formula & symmetry & system & theory & remark & result \\
\hline
melt-quenched amorphous Bi$_{0.56}$Ga$_{0.44}$O$_{1.5}$ & - & - & ML-r²SCAN+rVV10 & a learned potential made the glass & formation energy per atom -1.6 eV/atom \\
monoclinic Re$_3$F$_8$ & No. 14 & (100) facet & ML-r²SCAN+rVV10 & - & IP 6.6 eV \\